These calculated values have been blurred a little, so none is exact

formula	space group	system	theory	remark	result
BN	F-43m	Mn migration by the interstitial mechanism, zinc-blende, charge 0, unpaired electrons: 1	approximate HSE06	If the spin changes on the way, to 3 unpaired electrons, the barrier in r2SCAN could be as low as 1.60 eV; If the spin changes on the way, to 3 unpaired electrons, the barrier in HSE06 could be as low as 1.38 eV	migration barrier (in all three dimensions) 1.42 eV
CaF2	-	Al on interstitial sites [+1], fluorite-type	approximate HSE06	-	migration enthalpy (in all three dimensions) 0.85 eV